Estimates, from a fitted model

Columns: ML-estimated band gap [eV]; ML-estimated bulk modulus [GPa]; ML-estimated thermal conductivity [W/m·K]
AgAsS5Sn | 1.93 28.3 0.79
Ca2GdInS5 | 2.66 62 1.3
BiO8S2V | 2.27 43.4 1.7
Al3O10Si2Y | 7.96 174 4.1
Li2Na0.3Ga1.7GeS6 | 3.43 33.4 2.0
GaBi0.02As0.98 | 1.22 73 20
CuRbS | 2.27 23.5 1.5
WSe1.9S0.1 | 1.63 52 24
La(NO3)3 | 5.16 32.6 1.8
Ge0.51Te0.2Pb0.49Se0.8 | 0.70 37.1 0.53
CaH6La2N5Na | 3.11 48.7 1.9
Ga1.09Te0.06As0.91 | 1.27 71 11
HgInNaTe3 | 1.29 22.8 0.43
Li2O4SnSr | 4.47 87 3.5
PbTi0.3Mn0.7O3 | 2.29 87 1.4
SrHg0.99Mn0.01GeSe4 | 2.33 36.1 0.59